Y3ZrCu3Si5 (space group P4/nmm)
functional: ML-DFT (r2SCAN)
Drude plasma frequency: 2.85 eV

La2Zr2ScRu2 (space group Pmmn)
functional: ML-DFT (r2SCAN)
Drude plasma frequency: 2.89 eV

ZrRhZn3 (space group P21/m)
functional: ML-DFT (r2SCAN)
Drude plasma frequency: 3.54 eV

Ta3V8Al (space group R3m)
functional: ML-DFT (r2SCAN)
Drude plasma frequency: 2.81 eV

NbWZrMn (space group F-43m)
functional: ML-DFT (r2SCAN)
Drude plasma frequency: 5.04 eV

HfTaSn (space group I4/mmm)
functional: ML-DFT (r2SCAN)
Drude plasma frequency: 3.76 eV

Tc2N (space group P-3m1)
functional: ML-r²SCAN, from the Fermi surface
⟨ωp⟩: 6.67 eV

Hf3Mg2Cu (space group P-3m1)
functional: ML-DFT (r2SCAN)
Drude plasma frequency: 2.95 eV

GaSc4Ag (space group Amm2)
functional: ML-DFT (r2SCAN)
Drude plasma frequency: 2.12 eV

La4ZnSnSe (space group Cmcm)
functional: ML-DFT (r2SCAN)
Drude plasma frequency: 1.78 eV

Ba7Al7Te21IrPt9 (space group Amm2)
functional: ML-r²SCAN+rVV10
Drude plasma frequency: 1.45 eV

CaLaAgSn (space group P4mm)
functional: ML-DFT (r2SCAN)
Drude plasma frequency: 2.76 eV

SrLaSn6 (space group R-3m)
functional: ML-DFT (r2SCAN)
Drude plasma frequency: 4.57 eV

SrCoSi3 (space group I4mm)
functional: ML-DFT (r2SCAN)
Drude plasma frequency: 4.04 eV

NbIrMg (space group P-62m)
functional: ML-DFT (r2SCAN)
Drude plasma frequency: 3.34 eV

LaMn2P7Rh12Au4 (space group P4/mmm)
functional: ML-DFT (r2SCAN)
Drude plasma frequency: 2.83 eV